Machine-learning estimates, not calculations

Task: estimate the ML-r²SCAN+rVV10 result for tetragonal YSi2(101)/monoclinic NbSb2(10-1).
Answer: work of separation 1.54 J/m²

Task: estimate the ML-r²SCAN+rVV10 result for I4/mcm W5Si3(110) on Fm-3m SrTe(100) (remark: this method failed a lab check: work of separation).
Answer: work of separation 1.08 J/m²

Q: What does ML-r²SCAN+rVV10 give for Ir(111) in contact with MoSi2(001) (molybdenum disilicide structure) (remark: this method has passed no lab check, and failed one on pairs that react)?
A: The work of separation is 4.83 J/m².

Q: What does ML-r²SCAN+rVV10 give for tetragonal W5Si3(110)/cubic PdGa(110)?
A: The work of separation is 3.6 J/m².